Machine-learning estimates, not calculations

compound; theory; interfacial work of separation [J m-2]
P63/mcm Hf5Si3(10-10) on I4/mmm Gd2BiO2(001); ML-predicted r2SCAN+rVV10; 2.79
Fm-3m ThSe (100) on an I41/amd MoB (001) substrate; ML-predicted r2SCAN+rVV10; 2.56